Estimates, from a fitted model

# ML-estimated static dielectric constant; ML-estimated Debye temperature [K]; ML-estimated bulk modulus [GPa]; ML-estimated Youngs modulus [GPa]
CsCo3F10: 7.1 280 32.2 53
Sr4GdB3O10: 10.7 410 91 100
Rb2CaGeO4: 8.9 300 55 60
Be3V4H20C4N2O12: 5.1 480 37.4 55
I41/a AgBiTeMoO8: 23.2 280 87 83
TbGaO3: 16.4 510 188 236
SnI: 27.2 130 19.8 24.2
Nb0.94AgSb0.06O3: 158 380 147 157